# Machine-learning estimates for real and hypothetical materials (not simulated directly)

crystal	space group	functional	shear modulus [GPa]
AgMn2Sn4	P2/m	ML-r2SCAN	26.7
Li3Ga2C3	P-3m1	ML-r²SCAN+rVV10	46.7
Ti15C13	Immm	ML-r2SCAN	183
CsTi2OS2	P4/mmm	ML-r2SCAN	42.2